formula & symmetry & case & method & result \\
\hline
YHf4Se8 & R-3m & - & ML-DFT (r2SCAN) & resistivity times mean free path along best axis 19 ×10⁻¹⁶ Ω m² \\
Cu$_{3}$Ta$_{5}$ & No. 65 & - & ML-DFT (r2SCAN) & rms Fermi velocity 3.8 ×10⁵ m/s \\
INbSe & No. 160 & at 300 K & ML-r2SCAN+rVV10 & lattice thermal diffusivity 6 mm²/s \\
O$_{6}$OsPb$_{2}$W & No. 12 & - & ML-r2SCAN+U & distance to the next conduction band of its spin 0.2 eV \\
BaHo$_{2}$Te$_{4}$ & No. 62 & - & ML-hybrid DFT (HSE06) & electronic polarisability 40 Å³ per formula unit \\
CaLa$_{2}$O$_{6}$Pd & No. 148 & - & ML-DFT (r2SCAN) & estimated gap slope with log volume -3.1 eV \\
AgF$_{4}$Np & No. 14 & - & ML-r2SCAN+U & electron density of states mass 0.6 m_e \\
Ga8Si & I4/mmm & - & ML-DFT (r2SCAN) & sunlight absorbed by an opaque piece 9 % \\